Predictions of a model fitted to DFT for known or invented materials (not simulated directly)

According to ML-r2SCAN+rVV10, AlGeSeO glass (atomic ratio Al:Ge:Se:O = 12:30:49:9) (remark: a learned potential made the glass) has a Young's modulus of 31.8 GPa. According to ML-r2SCAN+rVV10, Zr–Ge–Nb–O glass (22.9 at.% Zr, 6.2 at.% Ge, 3.6 at.% Nb and 67.3 at.% O) (remark: a learned potential made the glass) has a Young's modulus of 119 GPa.